Values estimated by a neural network for real and hypothetical materials

LaMnOS [P4/nmm], O vacancy; ML-r2SCAN with HSE06 band edges (remark: further charges may be stable); E(+/0) - E<sub>VBM</sub>: 1.47 eV
CoGa3 on AlGaN2(0001); ML-DFT (r2SCAN); interfacial energy: 1.35 J m-2
Mo (110)–In<sub>2</sub>O<sub>3</sub> (11−20) (corundum type) interface; ML-r2SCAN+rVV10 (remark: this method failed a lab check); ideal work of separation (W<sub>sep</sub>): 3.19 J m-2
C13H14BrNO [P-1]; ML-r2SCAN+rVV10; hole effective mass: 8.3 m₀
Cu<sub>5</sub>Pd<sub>2</sub> [C2/m], neutral copper-site vacancy, Cu-rich regime; ML-DFT (r2SCAN); formation enthalpy: 1.08 eV
LaNi<sub>5</sub> contact on GaN (10-10); ML-r2SCAN with HSE06 band edges (remark: this method failed a lab check); barrier height Φ<sub>Bn</sub>: 1.22 eV
amorphous Ge35Si15Te24Se26; ML-r2SCAN+D3 (remark: a learned potential made the glass); predicted gap without tail states: 1.29 eV
In<sub>0.12</sub>P<sub>0.15</sub>S<sub>0.73</sub> glass; ML-DFT (r2SCAN) (remark: a learned potential made the glass); low-frequency dielectric constant: 9.1
As<sub>3</sub>Au<sub>3</sub>Ba [Pmmn], neutral barium-site vacancy, Ba-rich regime; ML-DFT (r2SCAN); formation enthalpy: 4.26 eV
Mo<sub>4</sub>O<sub>40</sub>W<sub>6</sub>Zr<sub>5</sub> [P-31c]; ML-r2SCAN+rVV10, averaged at 300 K; average hole effective mass: 13.5 m₀
GaO(OH) bilayer; ML-r2SCAN+rVV10 (remark: this method failed a lab check); interfacial work of separation: 0.821 J m-2
Au<sub>7</sub>Si<sub>2</sub>Ta<sub>3</sub>Te<sub>4</sub> [Imm2], neutral gold-site vacancy, Au-rich regime; ML-DFT (r2SCAN); formation enthalpy: 0.59 eV
AsGaRh<sub>4</sub> [Pmc2<sub>1</sub>]; ML-DFT (r2SCAN); plasma energy: 2.44 eV
CdGa<sub>2</sub>S<sub>4</sub> [I-4], indium at the cadmium position; ML-hybrid DFT (HSE06) (remark: further charges may be stable); E(+/0) - E<sub>VBM</sub>: 2.92 eV
Mg<sub>2</sub>PdPt [P4/mmm]; ML-DFT (r2SCAN); plasma energy: 6.56 eV
Ba<sub>3</sub>O<sub>5</sub>Zr [Immm]; ML-DFT (r2SCAN); predicted bandgap energy: 3.08 eV
Sb [R-3m], dilute Mo solute; ML-r2SCAN+rVV10; solution energy relative to the elemental solute: 2.26 eV
ZnSeO4 [P21/c]; ML-DFT (r2SCAN); predicted bandgap energy: 2.97 eV
Cu<sub>5</sub>Ga<sub>5</sub>Mo<sub>8</sub>O<sub>34</sub> [R3m]; ML-DFT (r2SCAN); ΔH<sub>f</sub>: -1.81 eV atom⁻¹
IrWSe5 [P-3m1], (01-11) surface; ML-DFT (r2SCAN); vacuum work function: 5.35 eV
Ca<sub>2</sub>CuGa [I4/mcm]; ML-DFT (r2SCAN); ΔH<sub>f</sub>: -0.27 eV atom⁻¹
HgO<sub>6</sub>PdRh<sub>2</sub> [Pmmn]; ML-DFT (r2SCAN); compression modulus: 134 GPa
Si<sub>0.64</sub>As<sub>0.15</sub>Sb<sub>0.11</sub>Se<sub>0.1</sub> glass; ML-r2SCAN+D3 (remark: a learned potential made the glass); ΔE<sub>f</sub>: -0.17 eV atom⁻¹
Ni<sub>5</sub>Ga<sub>3</sub> contact on ZnS (001); ML-r2SCAN with HSE06 band edges (remark: this method failed a lab check); barrier height Φ<sub>Bn</sub>: 1.39 eV